# Values estimated by a neural network for materials that may not exist

With ML-HSE, we obtain for the (110) surface of Cd2NbSbO7 (Imma) (from the bulk band edges) an ionization energy of 7.62 eV.
Calculations on BaRa$_{2}$W$_{3}$O$_{12}$(01$\bar{1}$) surface (P$\bar{1}$) (from the bulk band edges) with ML-r²SCAN yield an ionization energy of 6.67 eV.
Calculations on the (221) surface of ZnAl2S4 (Cc) (from the bulk band edges) with ML-HSE yield an ionization energy of 7.47 eV.
With ML-r2SCAN+rVV10, we obtain for the (021) surface of Si4Ag4Ge3S4 (Cmcm) (from the bulk band edges) an ionization energy of 5.04 eV.
With ML-HSE, we obtain for Gd$_{2}$Mg$_{2}$O$_{7}$(110) surface (Fd$\bar{3}$m) (from the bulk band edges) an ionization energy of 5.83 eV.
With ML-r²SCAN, we obtain for the (101) surface of Cs2FeH8 (I-42m) (from the bulk band edges) an ionization energy of 3.70 eV.
With ML-r²SCAN, we obtain for Rb$_{2}$Ge$_{4}$O$_{7}$(0001) surface (P$\bar{3}$m1) (from the bulk band edges) an ionization energy of 4.12 eV.
With ML-HSE, we obtain for K$_{2}$Fe$_{3}$Si$_{3}$Bi$_{2}$Se$_{7}$(10$\bar{2}$) surface (P2$_{1}$/c) (from the bulk band edges) an ionization energy of 4.77 eV.
Calculations on SrPbWO$_{6}$(0001) surface (P312) (from the bulk band edges) with ML-HSE yield an ionization energy of 6.08 eV.
Calculations on Ba$_{9}$Ca$_{17}$CrO$_{27}$(100) surface (Cm) (from the bulk band edges) with ML-HSE yield an ionization energy of 2.77 eV.
With ML-HSE, we obtain for ordered BeS$_{0.6}$Se$_{0.4}$(100) surface (I$\bar{4}$m2) (from the bulk band edges) an ionization energy of 6.55 eV.
Calculations on the (101) surface of Sr6SiSn2 (Pnma) (from the bulk band edges) with ML-r²SCAN yield an ionization energy of 2.87 eV.
Calculations on the (101) surface of AgCdZnAlS4 (I-4) (from the bulk band edges) with ML-r2SCAN+rVV10 yield an ionization energy of 6.20 eV.
With ML-HSE, we obtain for a (101) slab of silver diphosphide (AgP$_{2}$) (P4$_{1}$2$_{1}$2) (from the bulk band edges) an ionization energy of 5.53 eV.
With ML-r²SCAN, we obtain for PdTeO$_{3}$(100) surface (C2/m) (from the bulk band edges) an ionization energy of 4.75 eV.
Calculations on a (110) slab of calcium pyroniobate (Ca$_{2}$Nb$_{2}$O$_{7}$) (Cmc2$_{1}$) (from the bulk band edges) with ML-HSE yield an ionization energy of 7.21 eV.
Calculations on Nd$_{3}$CoAlSe$_{7}$(021) surface (C2) (from the bulk band edges) with ML-HSE (remark: 4f levels left out) yield an ionization energy of 6.16 eV.
With ML-r²SCAN, we obtain for the (010) surface of GaAl2Te3 (C2/m) (from the bulk band edges) an ionization energy of 5.19 eV.
Calculations on the (010) surface of AgWF6 (P-1) (from the bulk band edges) with ML-r2SCAN+U yield an ionization energy of 6.40 eV.
With ML-r²SCAN, we obtain for the (110) surface of LiZnPS4 (Pna21) (from the bulk band edges) an ionization energy of 6.62 eV.
With ML-r²SCAN, we obtain for Li$_{5}$InSe$_{4}$(001) surface (P2$_{1}$/m) (from the bulk band edges) an ionization energy of 5.02 eV.
Calculations on La$_{2}$Tc$_{3}$O$_{9}$(0001) surface (P$\bar{3}$c1) (from the bulk band edges) with ML-r²SCAN yield an ionization energy of 4.32 eV.
Calculations on AlVF$_{5}$(10$\bar{1}$) surface (P2$_{1}$/c) (from the bulk band edges) with ML-r2SCAN+U yield an ionization energy of 5.01 eV.
Calculations on a (0001) slab of gadolinium iodide (GdI$_{3}$) (P$\bar{3}$c1) (from the bulk band edges) with ML-HSE yield an ionization energy of 7.09 eV.